Approximate values from a learned model for known or invented materials (not first-principles results)

compound, functional, remark, CBM of the second layer relative to the first layer [eV]
In0.75Al0.1875Ga0.0625Sb/Al0.9375Ga0.0625Sb on In0.375Ga0.625Sb(001), ML-HSE06 + spin-orbit coupling, this method failed a lab check, 0.46
"interface of In0.0625Al0.3125Ga0.625P with AlAs, coherently strained to (001)-oriented GaAs", ML-HSE06 + spin-orbit coupling, this method failed a lab check, 0.10
"interface of Hg0.3125Cd0.6875Se0.375Te0.625 with Hg0.375Cd0.625Se0.5625Te0.4375, coherently strained to (110)-oriented CdTe", ML-HSE06 + spin-orbit coupling, this method failed a lab check, -0.20
In0.375Al0.5Ga0.125As/AlAs on InP(001), ML-HSE06 + spin-orbit coupling, this method failed a lab check, 0.10
In0.5Al0.5P/Zn0.8125Mg0.1875Se on AlAs0.8125P0.1875(001), ML-HSE06 + spin-orbit coupling, this method failed a lab check, -0.06
"interface of CdS with MgSeTe (12.5% Te), coherently strained to (001)-oriented InP", ML-HSE06 + spin-orbit coupling, this method failed a lab check, 1.21
In0.5Ga0.5Sb/In0.1875Al0.8125Sb on GaSb(110), ML-HSE06 + spin-orbit coupling, this method failed a lab check, 0.45
AlP/In0.1875Al0.625Ga0.1875P on Ge(110), ML-HSE06 + spin-orbit coupling, this method failed a lab check, 0.24
"interface of ZnSSe (87.5% Se) with In0.625Al0.3125Ga0.0625As, coherently strained to (001)-oriented GaAs", ML-HSE06 + spin-orbit coupling, this method failed a lab check, -0.28
"interface of Si0.46875Ge0.4375Sn0.09375 with SiGe (28.125% Ge), coherently strained to (001)-oriented InAs", ML-HSE06 + spin-orbit coupling, this method failed a lab check, -0.18
"interface of InAsP (81.25% P) with GaAsSb (75% Sb), coherently strained to (110)-oriented InAs", ML-HSE06 + spin-orbit coupling, this method failed a lab check, 0.32
"interface of InPSb (93.75% Sb) with ZnMgTe (37.5% Zn), coherently strained to (001)-oriented In0.125Al0.875Sb", ML-HSE06 + spin-orbit coupling, this method failed a lab check, 1.08
"interface of GaPSb (6.25% Sb) with SiGe (12.5% Ge), coherently strained to (001)-oriented AlP", ML-HSE06 + spin-orbit coupling, this method failed a lab check, -0.49
"interface of InAlP (25% In) with AlAsP (18.75% P), coherently strained to (110)-oriented ZnSe", ML-HSE06 + spin-orbit coupling, this method failed a lab check, 0.03
"interface of InGaAs (81.25% In) with InGaAs (43.75% In), coherently strained to (001)-oriented In0.75Al0.25As", ML-HSE06 + spin-orbit coupling, this method failed a lab check, 0.11
"interface of In0.625Al0.375As0.6875Sb0.3125 with InP, coherently strained to (001)-oriented GaSb", ML-HSE06 + spin-orbit coupling, this method failed a lab check, -0.12
"interface of GaAsSb (75% Sb) with InGaSb (6.25% In), coherently strained to (001)-oriented Al0.9375Ga0.0625Sb", ML-HSE06 + spin-orbit coupling, this method failed a lab check, 0.24
"interface of InAlAs (43.75% In) with In0.125Al0.875P0.5625Sb0.4375, coherently strained to (001)-oriented GaAs", ML-HSE06 + spin-orbit coupling, this method failed a lab check, -0.18
"interface of GaAsSb (12.5% Sb) with Al0.4375Ga0.5625As0.375P0.625, coherently strained to (001)-oriented GaAs", ML-HSE06 + spin-orbit coupling, this method failed a lab check, 0.12
"interface of In0.6875Al0.3125As0.3125P0.6875 with AlGaAs (25% Al), coherently strained to (110)-oriented GaAs", ML-HSE06 + spin-orbit coupling, this method failed a lab check, 0.09
"interface of In0.0625Al0.75Ga0.1875N with GaN, coherently strained to (0001)-oriented In0.3125Al0.6875N", ML-HSE06 + spin-orbit coupling, this method failed a lab check, -0.67
Sn/Si0.09375Ge0.90625 on Ge(110), ML-HSE06 + spin-orbit coupling, this method failed a lab check, 0.19
"interface of SiGe (87.5% Ge) with ZnSSe (62.5% Se), coherently strained to (001)-oriented Si", ML-HSE06 + spin-orbit coupling, this method failed a lab check, 0.01
"interface of ZnSe with AlGaAs (93.75% Al), coherently strained to (001)-oriented ZnSe", ML-HSE06 + spin-orbit coupling, this method failed a lab check, 0.15
"interface of GaAsSb (75% Sb) with GaAsSb (81.25% Sb), coherently strained to (001)-oriented GaSb", ML-HSE06 + spin-orbit coupling, this method failed a lab check, 0.06
"interface of In0.5Ga0.5As0.9375P0.0625 with AlAs, coherently strained to (001)-oriented GaAs", ML-HSE06 + spin-orbit coupling, this method failed a lab check, 0.44
"interface of ZnMgSe (56.25% Zn) with AlAs, coherently strained to (001)-oriented GaAs", ML-HSE06 + spin-orbit coupling, this method failed a lab check, 0.06
InAs0.75P0.25/Al0.0625Ga0.9375Sb on InAs(001), ML-HSE06 + spin-orbit coupling, this method failed a lab check, 0.82
"interface of ZnSSe (75% Se) with InGaP (25% In), coherently strained to (110)-oriented Al0.9375Ga0.0625P", ML-HSE06 + spin-orbit coupling, this method failed a lab check, 0.00
"interface of GaAsSb (93.75% Sb) with InGaP (75% In), coherently strained to (001)-oriented InAs", ML-HSE06 + spin-orbit coupling, this method failed a lab check, -0.37
"interface of In0.5Ga0.5As0.5625Sb0.4375 with In0.4375Al0.5625P0.4375Sb0.5625, coherently strained to (001)-oriented InP0.9375Sb0.0625", ML-HSE06 + spin-orbit coupling, this method failed a lab check, 0.73
"interface of InAlAs (75% In) with Zn0.375Cd0.625S0.3125Se0.6875, coherently strained to (001)-oriented Zn0.875Cd0.125Se", ML-HSE06 + spin-orbit coupling, this method failed a lab check, -0.13